A fitted model's guesses for real and hypothetical materials (not calculations):

compound & method & remark & result \\
\hline
BiVO$_{4}$(010) [C2/c] on a GdNbO$_{4}$(010) [C2/c] substrate & ML-r²SCAN+rVV10 with HSE06 band edges & 4f levels left out & valence band offset (BiVO$_{4}$ relative to GdNbO$_{4}$) 0.82 eV \\
CdSe(110) [F-43m] on a HfO$_{2}$(101) [P4$_{2}$/nmc] substrate & ML-r²SCAN+rVV10 with HSE06 band edges & - & valence band offset (CdSe relative to HfO$_{2}$) 2.31 eV \\
AgBr(110) [Fm-3m] on a SiC(100) [F-43m] substrate & ML-r²SCAN+rVV10 with HSE06 band edges & - & valence band offset (AgBr relative to SiC) 0.13 eV \\
Fm-3m Mg2Si(110) on I41/a CaWO4(001) & ML-r²SCAN+rVV10 with HSE06 band edges & - & valence band offset (Mg$_{2}$Si relative to CaWO$_{4}$) 4.90 eV \\
LaSF(001) [P4/nmm] on a HfO$_{2}$(111) [Fm-3m] substrate & ML-r²SCAN+rVV10 with HSE06 band edges & - & valence band offset (LaSF relative to HfO$_{2}$) 1.09 eV \\
Fm-3m LiBr(110) on P42/mnm Bi2MgO6(110) & ML-r²SCAN+rVV10 with HSE06 band edges & - & valence band offset (LiBr relative to Bi$_{2}$MgO$_{6}$) 0.67 eV \\
strontium zinc oxide (001)/barium nickelate (10-10) heterojunction & ML-r²SCAN+rVV10 with HSE06 band edges & - & valence band offset (SrZnO$_{2}$ relative to BaNiO$_{3}$) 0.76 eV \\
Ca$_{2}$V$_{2}$O$_{7}$(100) [P-1] on a ScAlO$_{3}$(100) [Pnma] substrate, lattice match 2 & ML-r²SCAN+rVV10 with HSE06 band edges & - & valence band offset (Ca$_{2}$V$_{2}$O$_{7}$ relative to ScAlO$_{3}$) -0.38 eV \\
Pa-3 MgTe2(110) on Pmc21 AlInN2(010) [wurtzite (10-10)] & ML-r²SCAN+rVV10 with HSE06 band edges & - & valence band offset (MgTe$_{2}$ relative to AlInN$_{2}$) 1.18 eV \\
PbBi$_{2}$S$_{4}$(001) [Pnma] on a BaTe$_{3}$(001) [P-42$_{1}$m] substrate & ML-r²SCAN+rVV10 with HSE06 band edges & - & valence band offset (PbBi$_{2}$S$_{4}$ relative to BaTe$_{3}$) -0.02 eV \\
ZnSiAs$_{2}$(101) [I-42d] on a HoNiSb(110) [F-43m] substrate & ML-r²SCAN+rVV10 with HSE06 band edges & 4f levels left out & valence band offset (ZnSiAs$_{2}$ relative to HoNiSb) -0.49 eV \\
BaTiF$_{6}$(01-12) [R-3m] on a Sr$_{3}$Ti$_{2}$O$_{7}$(001) [I4/mmm] substrate & ML-r²SCAN+rVV10 with HSE06 band edges & - & valence band offset (BaTiF$_{6}$ relative to Sr$_{3}$Ti$_{2}$O$_{7}$) -4.37 eV \\
BiI$_{3}$(0001) [R-3] on a ZnO(10-10) [P6$_{3}$mc] substrate & ML-r²SCAN+rVV10 with HSE06 band edges & - & valence band offset (BiI$_{3}$ relative to ZnO) -0.25 eV \\
MgTe(11-20) [P6$_{3}$mc] on a KInTe$_{2}$(100) [I4/mcm] substrate, lattice match 2 & ML-r²SCAN+rVV10 with HSE06 band edges & - & valence band offset (MgTe relative to KInTe$_{2}$) -0.08 eV \\
BiNbO$_{4}$(010) [Pnna] on a NaMgF$_{3}$(010) [Pnma] substrate & ML-r²SCAN+rVV10 with HSE06 band edges & - & valence band offset (BiNbO$_{4}$ relative to NaMgF$_{3}$) 2.87 eV \\
GeO$_{2}$(100) [P4$_{2}$/mnm] on a LaVO$_{4}$(001) [P2$_{1}$/c] substrate, lattice match 2 & ML-r²SCAN+rVV10 with HSE06 band edges & - & valence band offset (GeO$_{2}$ relative to LaVO$_{4}$) 0.10 eV \\
As$_{2}$Se$_{3}$(010) [P2$_{1}$/c] on a Sb$_{2}$Te$_{2}$Se(0001) [R-3m] substrate & ML-r²SCAN+rVV10 with HSE06 band edges & - & valence band offset (As$_{2}$Se$_{3}$ relative to Sb$_{2}$Te$_{2}$Se) -0.86 eV \\
P-3m1 La2O3(01-11) on R-3m CdCl2(0001) & ML-r²SCAN+rVV10 with HSE06 band edges & - & valence band offset (La$_{2}$O$_{3}$ relative to CdCl$_{2}$) 2.93 eV \\
BaTe$_{2}$(112) [I4/mcm] on a LaTaO$_{4}$(001) [P2$_{1}$/c] substrate & ML-r²SCAN+rVV10 with HSE06 band edges & - & valence band offset (BaTe$_{2}$ relative to LaTaO$_{4}$) 3.45 eV \\
Bi$_{2}$TeO$_{6}$(110) [Cmce] on a ZnGeAs$_{2}$(100) [I-42d] substrate & ML-r²SCAN+rVV10 with HSE06 band edges & - & valence band offset (Bi$_{2}$TeO$_{6}$ relative to ZnGeAs$_{2}$) -2.45 eV \\
Bi$_{2}$In$_{4}$S$_{9}$(100) [P2$_{1}$/m] on a Si(111) [Fd-3m] substrate, lattice match 2 & ML-r²SCAN+rVV10 with HSE06 band edges & - & valence band offset (Bi$_{2}$In$_{4}$S$_{9}$ relative to Si) -1.58 eV \\
MgO(100) [Fm-3m] on a Cu$_{2}$CdSiS$_{4}$(010) [Pmn2$_{1}$] substrate & ML-r²SCAN+rVV10 with HSE06 band edges & - & valence band offset (MgO relative to Cu$_{2}$CdSiS$_{4}$) -0.49 eV \\
CuNbO$_{3}$(110) [C2/m] on a HfGeO$_{4}$(001) [I4$_{1}$/a] substrate & ML-r²SCAN+rVV10 with HSE06 band edges & - & valence band offset (CuNbO$_{3}$ relative to HfGeO$_{4}$) 2.51 eV \\
ZrO$_{2}$(101) [P4$_{2}$/nmc] on a CuInSe$_{2}$(101) [I-42d] substrate & ML-r²SCAN+rVV10 with HSE06 band edges & - & valence band offset (ZrO$_{2}$ relative to CuInSe$_{2}$) -3.22 eV \\